{"formula": "GaBaH5", "sg": "Pnma", "xc": "ML-DFT-r2SCAN", "Δn": 0.049}
{"formula": "CaCoN3", "sg": "C2/m", "xc": "ML-r2SCAN and HSE06", "Δn": 1.273}
{"formula": "Ag2BaSiTe2Se2", "sg": "Pmmn", "xc": "ML-DFT-HSE06", "Δn": 0.219}
{"formula": "BSb", "sg": "P63mc", "xc": "ML-DFT-r2SCAN", "Δn": 0.118}
{"formula": "Ga2In2Te4SeS", "sg": "I41md", "xc": "ML-r2SCAN and r2SCAN+rVV10", "Δn": 0.082}
{"formula": "PrWO4Cl", "sg": "P-1", "xc": "ML-DFT-r2SCAN", "Δn": 0.078}
{"formula": "MnSb2SiO6", "sg": "P-1", "xc": "ML-r2SCAN+U and PBEsol+U", "Δn": 0.163}
{"formula": "ZnHg2Se3", "sg": "Cmc21", "xc": "ML-DFT-HSE06", "Δn": 0.042}
{"formula": "Si3SnTe6Se2", "sg": "Cm", "xc": "ML-HSE06+D3, of the electrons alone, at long wavelengths", "Δn": 0.540}
{"formula": "CrLiNaO4", "sg": "Cmcm", "xc": "ML-HSE06, on the structure from r2SCAN+U, of the electrons alone, at long wavelengths", "Δn": 0.039}
{"formula": "CaLa2O4", "sg": "I4/mmm", "xc": "ML-DFT-HSE06", "Δn": 0.063}
{"formula": "HfSe2O6", "sg": "P32", "xc": "ML-r2SCAN, of the electrons alone, at long wavelengths", "Δn": 0.128}